Estimated by a model fitted to DFT

{"formula": "HfTe2(0001) [P-3m1]/ScNi2(110) [Fd-3m] stack", "xc": "ML-r²SCAN+rVV10", "work of separation [J m⁻²]": 1.8}
{"formula": "W(110) [Im-3m]/CuAl(11-2) [C2/m] stack", "xc": "ML-r²SCAN+rVV10", "work of separation [J m⁻²]": 4.2}
{"formula": "Hf(10-11) [P63/mmc]/Be(10-10) [P63/mmc] stack", "xc": "ML-r²SCAN+rVV10", "work of separation [J m⁻²]": 3.8}
{"formula": "PtAl(110) [P213]/Cr2AlC(0001) [P63/mmc] stack", "xc": "ML-r²SCAN+rVV10", "work of separation [J m⁻²]": 3.9}
{"formula": "P4/nmm ZrSiSe(001) on Cmcm ZrSi2(001)", "xc": "ML-r²SCAN+rVV10", "work of separation [J m⁻²]": 0.9}
{"formula": "P63/mmc Tc(0001) on I-42d CuInSe2(101)", "xc": "ML-r²SCAN+rVV10", "remark": "this method failed a lab check: work of separation", "work of separation [J m⁻²]": 2.1}
{"formula": "Co2MnGa(111) [Fm-3m]/Ti3AlN(100) [Pm-3m] stack", "xc": "ML-r²SCAN+rVV10", "work of separation [J m⁻²]": 4.4}
{"formula": "YGa2(0001) [P6/mmm]/Ti2AlC(0001) [P63/mmc] stack", "xc": "ML-r²SCAN+rVV10", "work of separation [J m⁻²]": 3.7}
{"formula": "GaSe(0001) [P-6m2]/Sb2Te3(0001) [R-3m] stack", "xc": "ML-r²SCAN+rVV10", "work of separation [J m⁻²]": 0.2}
{"formula": "Al(100) [Fm-3m]/YZn(111) [Pm-3m] stack", "xc": "ML-r²SCAN+rVV10", "work of separation [J m⁻²]": 2.4}
{"formula": "Si-terminated RuSi(111) (caesium chloride structure)/Ag(001) interface", "xc": "ML-r²SCAN+rVV10", "remark": "this method has passed no lab check, and failed one on pairs that react", "work of separation [J m⁻²]": 2.3}
{"formula": "Si(111) [Fd-3m]/Ba2ZnAs2(110) [Ibam] stack", "xc": "ML-r²SCAN+rVV10", "work of separation [J m⁻²]": 1.2}
{"formula": "CuAlS2(101) [I-42d]/SiS2(010) [Ibam] stack", "xc": "ML-r²SCAN+rVV10", "work of separation [J m⁻²]": 0.3}
{"formula": "Ta2Si(211) [I4/mcm]/Fe2B(211) [I4/mcm] stack", "xc": "ML-r²SCAN+rVV10", "work of separation [J m⁻²]": 4.5}
{"formula": "VH2(110) [Fm-3m]/WC(10-10) [P-6m2] stack", "xc": "ML-r²SCAN+rVV10", "work of separation [J m⁻²]": 4.3}
{"formula": "I4/mmm MoSi2(001) on R-3m RbHoSe2(10-14)", "xc": "ML-r²SCAN+rVV10", "remark": "this method failed a lab check: work of separation", "work of separation [J m⁻²]": 0.9}
{"formula": "Ni(100) [Fm-3m]/CaAg(010) [Cmcm] stack", "xc": "ML-r²SCAN+rVV10", "work of separation [J m⁻²]": 2.6}
{"formula": "ZnWO4(010) (wolframite structure)/Y(0001) interface", "xc": "ML-r²SCAN+rVV10", "remark": "this method failed a lab check: a work of adhesion's change between two substrates", "work of separation [J m⁻²]": 2.8}
{"formula": "LaMg3(100) [Fm-3m]/IrSi(011) [Pnma] stack", "xc": "ML-r²SCAN+rVV10", "work of separation [J m⁻²]": 3}
{"formula": "TaMoN(001) [P4/nmm]/Ag2GeS3(010) [Cmc21] stack", "xc": "ML-r²SCAN+rVV10", "remark": "this method failed a lab check: work of separation", "work of separation [J m⁻²]": 1.6}
{"formula": "GeTe(11-20) [R3m]/Mg3P2(110) [Ia-3] stack", "xc": "ML-r²SCAN+rVV10", "work of separation [J m⁻²]": 1}
{"formula": "Mg(0001) [P63/mmc]/HfRu(111) [Pm-3m] stack", "xc": "ML-r²SCAN+rVV10", "work of separation [J m⁻²]": 3.2}
{"formula": "RuAl(100) [Pm-3m]/Al4C3(0001) [R-3m] stack", "xc": "ML-r²SCAN+rVV10", "remark": "this method failed a lab check: work of separation", "work of separation [J m⁻²]": 3.8}
{"formula": "P-3m1 ThCu2P2(0001) on R-3m KDyS2(0001)", "xc": "ML-r²SCAN+rVV10", "work of separation [J m⁻²]": 0.4}
{"formula": "Ti3AlN(110) [Pm-3m]/MgAu(110) [Pm-3m] stack", "xc": "ML-r²SCAN+rVV10", "work of separation [J m⁻²]": 2.8}
{"formula": "Sc5Si3(0001) [P63/mcm]/Sb(0001) [R-3m] stack", "xc": "ML-r²SCAN+rVV10", "work of separation [J m⁻²]": 1.8}
{"formula": "Fm-3m Co2FeAl(111) on I4/mmm Pt2Si(101)", "xc": "ML-r²SCAN+rVV10", "work of separation [J m⁻²]": 4.3}
{"formula": "Im-3m Nb(100) on Pm-3m BaSnO3(100)", "xc": "ML-r²SCAN+rVV10", "remark": "this method failed a lab check: work of separation", "work of separation [J m⁻²]": 3}
{"formula": "NdMg2(100) [Fd-3m]/NiB(010) [Cmcm] stack", "xc": "ML-r²SCAN+rVV10", "work of separation [J m⁻²]": 2.6}
{"formula": "Ta2Se(001) [P4/nmm]/HfGeO4(001) [I41/a] stack", "xc": "ML-r²SCAN+rVV10", "remark": "this method failed a lab check: work of separation", "work of separation [J m⁻²]": 0.5}
{"formula": "ZrRh3(110) [Pm-3m]/Au(110) [Fm-3m] stack", "xc": "ML-r²SCAN+rVV10", "work of separation [J m⁻²]": 4.2}
{"formula": "I4/mmm La2O2Te(101) on Pnma BaCl2(001)", "xc": "ML-r²SCAN+rVV10", "work of separation [J m⁻²]": 0.5}